Within ML-r2SCAN meta-GGA, W10Ge2C9 (#187) is found to have a lowest of the three principal unscreened plasma energies of 2.50 eV.